Output of a DFT surrogate for real and hypothetical materials

With ML-r2SCAN, we obtain for tetragonal As2MgTe [#122] an ε_∞ (r2SCAN) of 9.

With ML-r2SCAN, we obtain for the (100) surface of GaO(OH) [Pmn21] an IP of 7.0 eV.

Calculations on cubic Ba2CrUO6 (barium chromium uranium oxide) [#225] with ML-r2SCAN+U yield a hole effective mass of 6 m_e.

Calculations on the (110) surface of Ca3Zn2AsP2 [Cmcm] with ML-r2SCAN yield a ΔE_ads(CO) at the r²SCAN level of -0.8 eV.

Calculations on tetragonal NbAs(001)/trigonal Ag2BaS2(0001) with ML-r2SCAN+rVV10 with HSE06 band edges (remark: this method failed a lab check) yield an n-type Schottky barrier height of -0.1 eV.

Calculations on the In0.375Al0.125Ga0.5As–Al0.625Ga0.375As0.5Sb0.5 heterointerface, (001) orientation, at the in-plane lattice constant of GaSb with ML-HSE06 + spin-orbit coupling (remark: this method failed a lab check) yield an electron barrier from In0.375Al0.125Ga0.5As into Al0.625Ga0.375As0.5Sb0.5 of 0.8 eV.

With ML-r2SCAN, we obtain for monoclinic intermetallic La3CuMg [#12] a formation enthalpy of -0.1 eV atom⁻¹.

With ML-r2SCAN, we obtain for the (0001) facet of hexagonal Mg2Al3B10 (magnesium aluminum boride) [#191] a vacuum work function of 4.1 eV.

Calculations on NaLiMgScF7 [P2/c] with ML-r2SCAN yield a bulk elastic modulus of 66 GPa.

Calculations on cubic In24GaAl7P32 (indium gallium aluminum phosphide) [#215] with ML-r2SCAN and r2SCAN+rVV10 yield an ε(0) of 12.

With ML-r2SCAN+rVV10 with HSE06 band edges, we obtain for a TiN(001)/ScN(001) (rock salt structure) stack an n-type Schottky barrier height of -0.4 eV.

With ML-r2SCAN+rVV10, we obtain for Pnnm InS(010) on Fd-3m ZnAl2O4(110), fit 2 (remark: this method failed a lab check) a separation work of 1.3 J/m^2.